Estimates only: a machine-learned model predicted what each named method would give, and no value below is a calculation or measurement. Some random noise has been added.

With ML-r²SCAN, the dopant segregation energy (best interface site relative to the semiconductor interior, negative if the interface is preferred) for Ti3Sb (relaxed from COD 1531827) on Si(001) with an extra Mo atom between lattice sites at the interface (remark: an idealized interface) is -2.20 eV.
The ML-HSE value of the binding energy (positive if they attract) (between neutral defects) for In_Zn–Zn_i in zinc selenide (ZnSe) is 0.0 eV.
Within the ML-HSE approximation, the association energy (neutral pair from neutral constituents, isolated defects minus complex) for the cadmium–cadmium complex (CdGe–CdGe) in Ge (germanium) takes the value 1.1 eV.
For a pair made of a W interstitial and vanadium replacing Al in corundum (aluminium oxide), the binding energy (positive if they attract) (between neutral defects) expected from ML-HSE is 3.3 eV.
The entry for interstitial Mn next to interstitial Mo in zinc-blende CdTe (F-43m) records the ML-HSE pair binding energy (isolated defects minus complex) for neutral pair from neutral constituents as 3.50 eV.
For Se on the Si sublattice at the boundary between SiGe(110) and a film of GdSi (remark: an idealized interface), the best-site segregation energy (interface minus semiconductor interior) at the ML-r²SCAN level of theory is -4.15 eV.
For the pairing energy (energy released on pairing) for neutral defects of a substitutional P impurity at the O site complexed with a substitutional P impurity at the O site in bixbyite diindium trioxide (Ia-3, #206), ML-HSE yields -0.2 eV.
Q: What is the ML-HSE binding energy of the complex for neutral defects (energy cost of separating the pair) for the complex formed by a substitutional Na impurity and interstitial Na (Na_Si–Naᵢ) in silicon? A: 2.1 eV.
What does ML-r²SCAN give for the interface segregation energy (referenced to the dopant inside the semiconductor, negative if the best interface site attracts it) of the RhSi (FeSi type)/Si(001) interface with Ge at a site normally held by Si (remark: an idealized interface)? about 0.07 eV.
Note that the ML-r²SCAN best-site segregation energy for Be substituting for Si at the buried interface of TaN-covered Si(111) (remark: an idealized interface) is -2.7 eV.
The work of separation after relaxation that ML-r²SCAN assigns to an overlayer of Bi(0001) on W-terminated W2B(001) with an amount of S equivalent to 1.29 ML at the buried interface (remark: not checked against measurements) is about 0.10 J/m2.
For interstitial S next to interstitial Ta in diamond-cubic Ge (Fd-3m), the binding energy for neutral defects (energy released on pairing) expected from ML-HSE is 0.8 eV.
[ML-r²SCAN] The dopant segregation energy (positive if the dopant prefers the semiconductor interior to every interface site) for the Sr5Ge3/SiGe(001) heterointerface hosting a single B atom replacing Si (remark: an idealized interface) is -0.3 eV.
We report the ML-r²SCAN best-site segregation energy for the Cu interstitial at the buried interface of LaGe (relaxed from COD 7222537)-covered Si(110) (remark: an idealized interface) as -1.5 eV.
Density functional theory with ML-HSE puts the association energy (neutral defects, > 0 is attractive) for the complex formed by a Cr substitutional on Ti and Ni in an interstitial position in tetragonal TiSrO₃ (I4/mcm, tetragonal) at about 2.87 eV.
